{"compound": "TiSe₂–single-layer WSi₂N₄ interface", "method": "ML-r2SCAN+rVV10", "unrelaxed separation energy per unit area [J m-2]": 0.29}
{"compound": "Al₀.₁₈₇₅Ga₀.₈₁₂₅As–GaAs₀.₅Sb₀.₅ heterointerface (substrate: Si₀.₂₅Ge₀.₇₅(001))", "method": "ML-HSE06+SOC", "remark": "this method failed a lab check", "CBM of GaAs₀.₅Sb₀.₅ relative to Al₀.₁₈₇₅Ga₀.₈₁₂₅As [eV]": 0.08}